The (1 0 0) surface plane of CoSbP (space group Pbca) (from the bulk band edges) was studied in ML-HSE06, where its ionization energy equals 5.06 eV. Within ML-r²SCAN, Ba8La4Si3Rh3 (space group P-3m1) is found to have a plasma frequency of 1.56 eV. Co3Si (space group Cmcm) was studied in ML-PBEsol, where its bulk modulus equals 252 GPa. Within ML-HSE06, Fe on Mg's site in Mg3V2O8 (space group R-3m) (remark: further charges may be stable) is found to have a transition level above valence band (+1/0) of 2.67 eV.